Estimated by a model fitted to DFT

Compound  Space group  Case  Theory  Result
ZnTe  F-43m  F hopping via vacancies, zinc-blende, on Te's site, paired with a vacancy of Te, charge -1  ML-estimated r2SCAN  migration barrier 2.1 eV
monoclinic ZrO2  -  Al_i in charge state +1  ML-estimated r2SCAN  activation energy for migration 2.51 eV
Al2O3  -  Ta_Al-V_Al pair carrying total charge -1, corundum  surrogate r2SCAN  kinetic barrier to long-range diffusion 2.77 eV
SiC  -  diffusing N interstitials with charge -1, 3C  surrogate r2SCAN  migration barrier 2.2 eV